Approximate values: calculated results with some random noise added.

The segregation energy per defect that approximate r²SCAN assigns to a Ru (10-15) grain boundary with interstitial C at sites 1 and 2 and substitutional O at the tight site is about -1.52 eV.
Here the free energy of segregation to grain boundaries for Tl in Au at 450 K is given by approximate r²SCAN as about -0.5 eV.
Method: approximate r²SCAN with hybrid band edges; property: hole barrier; structure: an amorphous Si0.3Ti0.7O2/GaN gate stack (remark: a learned potential made the glass); value: 1.27 eV.
If you need the metastable transition level below conduction band (+2/+1) for Ge_Ga–S_O in beta-Ga2O3, approximate HSE gives about 3.87 eV.
The approximate HSE data give the partition energy (inside Al0.25Ga0.75As less inside GaAs) for Te_As at the Al0.25Ga0.75As/GaAs(001) interface (1.56×10¹⁴ per cm²) as about 0.0 eV.
Result for In_Ge at the a-Ni0.50Ge0.50/Ge contact (plane 2, site 1, 4 Ge neighbours, sample 1), approximate r²SCAN (VASP, relaxed, spin orbit: False) level, shift of the electron barrier: about 0.15 eV.
Note that the approximate HSE06 (VASP, unrelaxed, k points: 2) segregation energy from the bulk for Se substituting for Si on the film side of the interface between Si and amorphous Ti0.50Si0.50 (sample 8, site 13, coordinated by 6 Ti and 1 Si) is -2.63 eV.
The segregation energy (from the interior of Si) obtained with approximate r²SCAN for interstitial F at the Si0.5Ge0.5/Si(110) interface (0.6×10¹⁴ per cm²) (remark: the alloy is an ordered stand-in) is -0.14 eV.
